Estimates, from a fitted model

Columns: ML-estimated energy gap [eV]; ML-estimated atomic volume [Å³]; ML-estimated thermal conductivity k [W/(m K)]; ML-estimated θ_D [K]
MgGeAg₂S₄ = 2.73 22.1 0.66 247
hexagonal K₆MgO₄ (P6₃mc) = 3.30 18.97 1.8 326
GeS0.95Se0.05 = 1.58 20.9 1.7 269
Br17B12 = 4.13 26.4 2.1 136
Zr0.99Y0.01O1.971 = 5.46 11.43 6.8 583
CdGe₀.₁Si₀.₉As₂ = 1.43 23.7 3.6 273
LiCrV₂O₇ = 2.05 11.82 2.6 476
Al0.9Ga0.1N = 5.67 10.56 28 893
Dy₃InS₆ = 2.07 22.4 1.3 274
Zn₂MoSe₀.₉₆S₀.₀₄O₇ = 4.30 13.96 1.6 301
Ag2SiSe3 = 1.86 24.0 0.22 178
GaAs0.98N0.02 (F-43m) = 1.26 22.4 18 342
MnIn₂BaSe₅ = 1.69 28.0 0.70 184
Rb0.2Cs1.8PdBr6 = 1.55 33.5 0.59 118
RbP0.96As0.04S2 = 2.63 28.4 1.0 171
Ba₂Hg₀.₉₈Cd₀.₀₂S₅ = 2.41 27.6 0.75 195
LiCa0.06Mg0.94As = 1.47 20.0 4.8 420
KSbS₂Cl₀.₇₅O₇.₂₅ = 4.56 16.15 1.3 252
CaPd₃S₄ = 0.64 18.16 3.2 282
Li₂Cd₃Se₄S₁₂ = 2.28 23.1 1.0 222
HgTe₀.₈Se₀.₂I = 1.74 35.3 0.31 114
AgF0.05Cl0.95 = 3.19 21.3 0.64 153
PrCdSiAgS₅ = 2.38 21.9 0.68 262
RbSbP₂S₆ = 2.85 25.4 0.9 196